Surrogate-model predictions

At the estimated HSE06 level, the F_N substitutional defect as a nearest neighbour of Ti occupying one B site in hexagonal BN (remark: shallow levels aren't counted) shows an energy of the +1/0 transition above the valence band top of 3.59 eV.

According to ML-predicted HSE06, Be on Ti's site next to Be on Ti's site in tetragonal SrTiO3 (I4/mcm) (remark: shallow levels aren't counted) has a transition level above valence band (-2/-4) of 1.15 eV.

At the surrogate HSE06 level, the Lu_In-S_O pair in c-In2O3 (remark: shallow levels aren't counted) shows a (+6/+4) level measured from the valence band maximum of 0.67 eV.

According to ML-estimated HSE06, the As_Hf-Ge_Hf pair in Hf0.5Zr0.5O2 in hafnia's polar orthorhombic form, with Hf and Zr in alternate (001) planes (remark: shallow levels aren't counted) has a thermodynamic charge transition level (-1/-3) from the valence band of 4.32 eV.

According to estimated HSE06, Si in place of one Y atom paired with Sn on the Y site in bixbyite Y2O3 (remark: shallow levels aren't counted) has an energy of the +2/0 transition above the valence band top of 3.72 eV.

At the ML-predicted HSE06 level, a nearest-neighbor pair of Ca substituting for Ge and Be substituting for Ge in quartz-type GeO2 (remark: shallow levels aren't counted) shows a ε(0/-1) referenced to the valence band edge of 2.53 eV.

According to estimated HSE06, one Cu atom in place of a host W atom next to Se substituting for S in 2H-WS2 (P63/mmc) (remark: shallow levels aren't counted) has a -2/-3 thermodynamic level (from VBM) of 1.42 eV.

At the ML-predicted HSE06 level, the B_Hf-H_i complex in monoclinic HfO2 (remark: shallow levels aren't counted) shows a ε(-2/-3) referenced to the valence band edge of 5.67 eV.

According to ML-predicted HSE06, N on O's site next to interstitial K in hafnon, HfSiO4 (remark: shallow levels aren't counted) has a +5/+2 charge-state transition energy above the VBM of 0.71 eV.

At the ML-predicted HSE06 level, the Hf_Zr-Si_O pair in monoclinic ZrO2 (remark: shallow levels aren't counted) shows a transition level above valence band (-1/-2) of 3.31 eV.

At the ML-HSE06 level, Ti in place of one Si atom beside S on the Si site in diamond cubic Si (Fd-3m) (remark: shallow levels aren't counted) shows a location of ε(+1/0) above the valence band edge of 0.73 eV.

According to estimated HSE06, a complex of zirconium on the lanthanum site and an extra, interstitial cobalt atom in hexagonal La2O3 (P-3m1) (remark: shallow levels aren't counted) has a +3/+2 level relative to the VBM of 2.31 eV.

According to ML-HSE06, a single Ga atom replacing C immediately neighbouring the C monovacancy in 4H-SiC (remark: shallow levels aren't counted) has a -1/-2 charge-state transition energy above the VBM of 3.09 eV.

At the surrogate HSE06 level, Ga on C's site next to O on C's site in C (Fd-3m) (remark: shallow levels aren't counted) shows a thermodynamic charge transition level (-1/-2) from the valence band of 4.83 eV.

At the ML-predicted HSE06 level, Ti on the Si site next to interstitial Na in zircon-type ZrSiO4 (remark: shallow levels aren't counted) shows a thermodynamic +1/0 level above the valence band of 4.55 eV.

According to ML-HSE06, Li on the Ga sublattice adjacent to Sn at a site normally held by Ga in wurtzite GaN (remark: shallow levels aren't counted) has a transition level above valence band (0/-1) of 0.79 eV.

According to surrogate HSE06, Mo on the Ga sublattice with an extra Li atom between lattice sites as its nearest neighbour in zinc-blende GaAs (F-43m) (remark: shallow levels aren't counted) has a transition level above valence band (+1/0) of 0.78 eV.

At the ML-predicted HSE06 level, N occupying one O site with W at a site normally held by Al as its nearest neighbour in alpha-Al2O3 (R-3c) (remark: shallow levels aren't counted) shows a (+6/+4) level measured from the valence band maximum of 0.02 eV.

At the ML-estimated HSE06 level, Sc at an Al site next to Te at a N site in w-AlN (remark: shallow levels aren't counted) shows a transition level above valence band (+1/0) of 4.94 eV.